Every entry in this file is a machine-learned estimate of what the listed functional would return, not a calculated or measured result. Some random noise has been added.

For the interfacial segregation energy (energy at the preferred interface site, taking the semiconductor interior as zero) of one P atom in place of a host Si atom at the plane of contact between Er and SiGe(001) (remark: an idealized interface), surrogate r²SCAN yields -2.54 eV.
The surrogate r²SCAN number for the best-site segregation energy of an interstitial W atom at the interface of LaSn3 (relaxed from COD 5910073) on Si(001) (remark: an idealized interface) is -2.2 eV.
For a system consisting of the Zn-on-Ge substitution at the interface that Ge(111) forms with TaSi2 (CrSi2 type) (remark: an idealized interface), the surrogate r²SCAN interface segregation energy (lowest-energy interface site minus semiconductor bulk site) is about -0.43 eV.
The value we adopt for the surrogate r²SCAN interfacial segregation energy of the Sc5Si3 (Mn5Si3 type)/Si(111) heterointerface hosting Se on a host lattice site (remark: an idealized interface) is about -3.28 eV.
This section concerns the Cd (hcp)/Si(111) interface with H at an interstitial site (remark: an idealized interface), whose interface segregation energy (referenced to the dopant inside the semiconductor, negative if the best interface site attracts it) in surrogate r²SCAN is -1.1 eV.
Entry for an extra Pt atom between lattice sites located at the Si(110)/Cd boundary (remark: an idealized interface): surrogate r²SCAN bulk-to-interface segregation energy = -1.74 eV.
The energy of segregation (dopant at the optimal interface site minus dopant in the semiconductor) for a substitutional B atom at the interface that Si(110) forms with TiN (rock salt) (remark: an idealized interface), according to surrogate r²SCAN, is -1.2 eV.
In the case of Sb at a site normally held by Si at the interface of TiRu (relaxed from COD 1537946) on Si(001) (remark: an idealized interface), the minimum segregation energy (interface minus semiconductor interior, at the most favourable site) from surrogate r²SCAN is -0.73 eV.
The surrogate r²SCAN number for the segregation energy per dopant atom of an interstitial C atom at the interface that Si(111) forms with Ta2Ni (remark: an idealized interface) is about -2.02 eV.
The value we adopt for the surrogate r²SCAN dopant segregation energy (positive if the dopant prefers the semiconductor interior to every interface site) of a substitutional B atom at the junction of SrSi and SiGe(110) (remark: an idealized interface) is -0.46 eV.
For a system consisting of an extra F atom between lattice sites at the Nb/Ge(001) interface (remark: an idealized interface), the surrogate r²SCAN energy of segregation (dopant at the optimal interface site minus dopant in the semiconductor) is -1.2 eV.
Our surrogate r²SCAN estimate of the interfacial segregation energy for the MoSi2 (MoSi2 type)/Ge(111) heterointerface hosting B at a site normally held by Ge (remark: an idealized interface) is 0.2 eV.
Surrogate r²SCAN interfacial segregation energy (energy at the preferred interface site, taking the semiconductor interior as zero) for Al on a host lattice site in the interfacial region of Pt2Si/Si(110) (remark: an idealized interface): -1.7 eV.
Turning to the Fe_i defect located at the Si(110)/Pt7Cu boundary (remark: an idealized interface), the surrogate r²SCAN segregation energy (final minus initial energy as the dopant leaves the semiconductor interior for the best interface site) amounts to about -1.7 eV.
Surrogate r²SCAN puts the bulk-to-interface segregation energy for the Ru interstitial located at the Ge(111)/Zr boundary (remark: an idealized interface) at about -3.2 eV.
The interface segregation energy (lowest-energy interface site minus semiconductor bulk site) obtained with surrogate r²SCAN for substitutional In on the Ge site at the buried interface of HfN (rock salt)-covered Ge(110) (remark: an idealized interface) is about 0.03 eV.
Property: segregation energy; system: the Zr5Ge3/Si(110) heterointerface hosting the Hf interstitial (remark: an idealized interface); surrogate r²SCAN value: -2.0 eV.
